{"formula": "Cd₄SF₆", "sg": "P4₂/nmc", "xc": "ML-r²SCAN", "elastic constant (C11) [GPa]": 131}
{"formula": "K3AgTh2Se6", "sg": "C2/m", "xc": "ML-HSE06", "predicted least direct gap [eV]": 3.0}
{"formula": "Co(0001) deposited on B-terminated Ta₂B(001) (CuAl2 type)", "xc": "ML-r²SCAN+rVV10", "remark": "this method failed a lab check", "work of adhesion (at most twice the metal's surface energy) [J/m²]": 4.8}
{"formula": "Zr₃Rh₂Mg₃", "sg": "P-62m", "xc": "ML-r²SCAN", "elastic constant (C13) [GPa]": 80}
{"formula": "CuZn(110) deposited on Li₂SiO₃(100) (lithium metasilicate type)", "xc": "ML-r²SCAN+rVV10", "remark": "this method failed a lab check", "work of adhesion (at most twice the metal's surface energy) [J/m²]": 0.45}
{"formula": "MgScON", "sg": "P21/m", "xc": "ML-r²SCAN", "predicted gap slope with log volume [eV]": 1.0}
{"formula": "V₅W₂Rh", "sg": "P-62m", "xc": "ML-r²SCAN", "sunlight absorbed by an opaque piece [%]": 34}
{"formula": "HgCa7Te8", "sg": "F-43m", "xc": "ML-r²SCAN+rVV10 and r²SCAN", "largest longitudinal d [pC/N]": 10}